Properties predicted by machine learning for materials that may not exist (not calculations):

[ML-r2SCAN meta-GGA] SrTi/a-HfO2 gate stack (remark: a learned potential made the glass): ideal work of separation with unrelaxed surfaces = 2.9 J/m2
[ML-r2SCAN meta-GGA] crystalline V3Hf/a-ZrO2 gate stack (remark: a learned potential made the glass): ideal work of separation with unrelaxed surfaces = 4.4 J/m2